Properties predicted by machine learning for real and hypothetical materials (not first-principles results).

At the ML-DFT (r2SCAN) level, a (010)-oriented Ba<sub>2</sub>BiTaO<sub>6</sub> surface in C2/m shows an ionisation energy of 4.83 eV. At the ML-DFT (r2SCAN) level, a (110)-oriented sodium pyrosulphate surface in P-1 shows an ionisation energy of 7.68 eV. According to ML-DFT (r2SCAN), the (101) surface of Bi2CO4 in P4/ncc has an ionisation energy of 5.24 eV. At the ML-DFT (r2SCAN) level, a (041)-oriented NaSi<sub>2</sub>N<sub>3</sub> surface in Cmc2<sub>1</sub> shows an ionisation energy of 4.55 eV.